These calculated values have been blurred a little, so none is exact

approximate HSE06 predicts that Al on In's site next to Zn on In's site in bixbyite In2O3 (Ia-3) has a pair binding energy (neutral defects, positive = bound) of 0.27 eV.